Estimates, from a fitted model

# ML-estimated band-gap energy [electron volts]; ML-estimated bulk modulus B [GPa]; ML-estimated shear modulus [GPa]
monoclinic NaP0.86As0.14S2 (space group P21/c, No. 14), 2.7 20.6 10.6
DyLaSnS4, 1.7 66 32.8
Li2Ga2SnPbS7, 2.4 35.0 18.7
Ba2PrNbS6, 1.5 63 27.0
MgV1.4P0.6O5, 2.4 97 45.1
Tl2GeHI5, 2.0 13.5 6.4
Ag7AlH2C4O12F4, 3.6 53 14.4
Cs3CeN2, 1.2 21.0 8.0
rhombohedral NaEuO2 (space group R-3m, No. 166), 3.5 90 46.5
Ba1.11Sr0.89ZnWO6 (space group I4/m), 3.6 132 56
EuSiAg2O4, 2.3 96 32.2
SnB4Se7, 2.3 40.2 25.3
Al2CoS4, 2.0 67 35.9
SnBi1.7Sb2.3Te7, 0.23 36.7 18.9
Cu2K2S4Sr, 1.4 37.3 19.4
Sr6Al2SiS11, 3.7 49.4 26.7
LaSiNbO6, 4.2 120 57
RbNa9Rh3Br18Cl, 1.7 16.8 7.8
LaWN2.4O0.6, 1.5 182 98
OPtGa, 1.2 189 64
NaBi(Pt2O5)2, 1.5 162 57
GdS0.85Se0.15O4F, 6.2 77 33.5
Sn0.93TePb0.07, 0.17 39.2 22.0
Pb0.64Sr0.36S, 1.8 49.8 28.7